A fitted model's guesses for possibly hypothetical materials (not calculations).

Compound, Space group, System, Theory, Remark, Result
monoclinic MgCrAs₂O₇, "P2₁/c, No. 14", -, ML-r2SCAN+U and HSE06, -, total IR intensity 6400 km/mol
tetragonal MnRhSi₂, "I4/mmm, No. 139", -, ML-r²SCAN, -, "abs. cross section per particle volume (small sphere in water, 400–700 nm) 10.3 μm²/μm³"
orthorhombic beryllium silicon nitride (BeSiN₂), "Pna2₁, No. 33", In incorporated on the Be sublattice (In_Be), ML-HSE06, further charges may be stable, E_CBM - E(0/1+) 1.32 eV
trigonal Ag₂BaS₂(101̄1) with an orthorhombic GeSe(100) overlayer, -, -, ML-r2SCAN+rVV10, -, interfacial dipole shift 0.35 eV
tetragonal Ba₂Ag₂SeOCl₂, "P4mm, No. 99", -, ML-r2SCAN with spin–orbit coupling, -, valence-band spin-splitting energy 0.00 meV
orthorhombic LaRhPdY, "Pmmm, No. 47", -, ML-r²SCAN, -, average volume per atom 21.9 Å³/atom
Sr7Ca14Pt9, P1, -, ML-r²SCAN, -, elastic stiffness C44 16.3 GPa
tetragonal ScTaSi₂O₈, "I4̄m2, No. 119", -, ML-r²SCAN, -, estimated slope of the minimum direct gap vs. ln(V/V0) -6.18 eV
cubic yttrium dodecaboride (YB₁₂), "Fm3̄m, No. 225", -, ML-r²SCAN, -, "ħω_p (intraband, unscreened) 5.29 eV"
cubic Ag₂CaMnF₈, "Pm3̄m, No. 221", -, ML-r2SCAN+U, -, slope of ln(magnetic moment) vs. ln(volume) 0.15
"trigonal TiSe₂(0001) on top of cubic ZnSe(100), coincidence cell 2", -, -, ML-r2SCAN+rVV10 with HSE06 band edges, this method failed a lab check, ΦBp 0.16 eV
monoclinic ordered Ba₀.₅Ca₀.₅Br₂, "P2/c, No. 13", -, ML-r²SCAN, -, elastic modulus 23.7 GPa
tetragonal KNiPb₄, "I4/mcm, No. 140", -, ML-r²SCAN, -, real part ε1 of the complex permittivity for 633 nm light -5.5
(N6H4O2)(N6Br2F4), P-1, -, ML-r2SCAN+rVV10, -, estimated slope of the minimum direct gap vs. ln(V/V0) 0.55 eV
Fm-3m Pd(110) on P63mc AlN(10-10), -, -, ML-r2SCAN+rVV10, -, interfacial dipole shift 0.18 eV
Nb4Si2ON, P-3m1, -, ML-r²SCAN, -, solar absorptance of an opaque sample 38.2 %
tetragonal ScCd₄Sn₃Au₈, "I4/mmm, No. 139", -, ML-r²SCAN, -, maximum plasma frequency 6.27 eV
LaMgZn11, C2/m, -, ML-PBEsol, -, average volume per atom 16.0 Å³/atom
hexagonal Hf₂NS, "P6₃/mmc, No. 194", -, ML-r²SCAN, -, elastic modulus 289 GPa
rhombohedral SnGa₂As₂O₇, "R32, No. 155", -, ML-r²SCAN, -, total IR intensity 8106 km/mol
hexagonal SrCuAs, "P6₃/mmc, No. 194", Li incorporated on the Sr sublattice (Li_Sr), ML-r2SCAN with HSE06 band edges, further charges may be stable, E_CBM - E(1−/0) 0.53 eV
triclinic C₂₈H₃₀Ge₄O₄, "P1̄, No. 2", -, ML-r2SCAN+rVV10, -, energy separation between the two highest valence bands 0.107 eV
triclinic Al₂Ga₂Sn₄Se₅S₅, "P1̄, No. 2", -, ML-r2SCAN with spin–orbit coupling, -, r2SCAN+SOC band gap 1.39 eV
hexagonal BaZrTeO₆, "P6̄c2, No. 188", -, ML-r²SCAN, -, maximum thin-film energy harvesting figure of merit 0.48 GPa